# Learned estimates of DFT results for possibly hypothetical materials

Calculations on Sn vacancy in SnGeO4 (I41md) (in the growth that favours it most) with ML-r²SCAN with HSE06 band edges (remark: further charges may be stable) yield an energy of formation for net charge 0 with the electron chemical potential at the VBM of 7.90 eV.
With ML-r²SCAN+rVV10 and r²SCAN, we obtain for BiBr3 (P-31m) an α_e of 2.35.
Calculations on Si21H16FN (No. 2) with ML-r²SCAN+rVV10 shifted to the HSE06 gap yield a birefringence Δn at long wavelengths of 0.190.
With ML-r2SCAN meta-GGA, we obtain for Sc2ZnS4 (Pnma) an elastic stiffness C13 of 55 GPa.
With ML-r²SCAN shifted to the HSE06 gap, we obtain for Sr2(O2)F2 (No. 14) a V_d of 67.
Calculations on ordered Ba0.875Sr0.125Ga4O7 (No. 5) with ML-r²SCAN shifted to the HSE06 gap yield an absorption coefficient at 589 nm from direct transitions of 0.0 per μm.
With ML-r2SCAN meta-GGA, we obtain for La6In6FeCoGe4 (No. 12) a bulk modulus of 63 GPa.
Calculations on Zr3Mg2Ni2 (No. 65) with ML-r2SCAN meta-GGA yield a spin polarisation of the current of -1 %.